Neural-network predictions:

Q: What does ML-r²SCAN+U give for PuGaO<sub>5</sub> (Ima2)?
A: The predicted band gap is 1.59 eV.

Task: estimate the ML model of the study of a defect (r²SCAN, against HSE06's band edges) result for a sulfur interstitial in MgSiAsP (I2<sub>1</sub>2<sub>1</sub>2<sub>1</sub>) (remark: further charges may be stable).
Answer: defect formation enthalpy at mid-gap E<sub>F</sub> under the growth conditions most favourable to the defect 2.73 eV

Task: estimate the ML-r²SCAN+rVV10 with HSE06 band edges result for the Sn(100)/BiOBr monolayer contact (remark: this method failed a lab check).
Answer: Schottky barrier to the conduction band -0.33 eV

Q: What does ML-HSE06 + spin-orbit coupling give for Si0.75Ge0.25/Si0.875Ge0.125 on Si0.75Ge0.25(110) (remark: this method failed a lab check)?
A: The conduction band offset (Si<sub>0.875</sub>Ge<sub>0.125</sub> relative to Si<sub>0.75</sub>Ge<sub>0.25</sub>) is -0.07 eV.

Task: estimate the ML-r2SCAN result for the (001) surface plane of Au<sub>4</sub>Pd<sub>6</sub>Ga<sub>10</sub>Ce<sub>5</sub> (P4/mmm).
Answer: E<sub>vac</sub> − E<sub>F</sub> 3.82 eV

Task: estimate the ML-r2SCAN result for NiFeHfB<sub>2</sub> (C2/c).
Answer: incompressibility 230 GPa

Q: What does ML-r²SCAN+U and PBEsol+U give for TiGeO<sub>4</sub> (P2/m)?
A: The low-frequency dielectric constant is 73.

Task: estimate the ML-r²SCAN+rVV10 result for the interchange of one Al atom and one Sb atom in zinc-blende AlSb (charge: 0).
Answer: antisite pair formation energy (nearby sites) 2.85 eV